Sr3Si2As4 (C2/c); ML-rev-vdW-DF2; formation energy from the elements -0.89 eV/atom